At 300 K, BiSm3O6 has an ML-estimated direct gap of 4.3 electron-volts.

Ge0.2Sn0.8S is characterized by a room-temperature ML-estimated direct band-gap energy of 1.1 electronvolts.